Estimated by a model fitted to DFT

{"formula": "hexagonal MnSb(10-10)/rhombohedral NaErS2(10-14)", "xc": "ML-r²SCAN+rVV10", "remark": "this method failed a lab check: work of separation", "work of separation [J/m²]": 0.45}
{"formula": "cubic TmAu(100)/orthorhombic ScAlO3(100)", "xc": "ML-r²SCAN+rVV10", "remark": "this method failed a lab check: work of separation", "work of separation [J/m²]": 2.01}